Learned estimates of DFT results for real and hypothetical materials (not simulated directly):

According to ML-HSE06, Sr3CrNb2O9 in No. 164 has an estimated band gap of 0.00 eV. At the ML-HSE06 level, Cs3CdO2(NO3) in P-1 shows an estimated band gap of 2.31 eV. At the ML-GW (G0W0 from r2SCAN) level, GdV2Co2O7 in No. 1 shows an estimated band gap of 0.98 eV. At the ML-DD-r2SCANH with spin-orbit coupling level, LaTiSbO6 in No. 10 shows an estimated band gap of 5.49 eV.